Estimates, from a fitted model

Each compound, then its ML-estimated volume per atom [Å³]
Ti6H5NiO8: 8.87
Si0.16C0.84: 7.31
FeSCCl4O: 23.8
Eu3Zn0.03Be0.97O5: 12.84
FeIn: 17.48
Sb3Se5Cl7: 28.8
Nb0.97Ru0.03: 17.91
ZnGa1.6Al0.4S4: 20.6
Ba3Zn4Pd4: 23.1
NaAsSeO2: 18.08
Rb2AlAg2Br5O: 30.8
Ca2Cu(PO4)2: 13.00
Nd2MnRuBrO13: 16.28
AgPZn: 17.21
Nd2MgGa2: 24.9
LiNbO2F: 10.67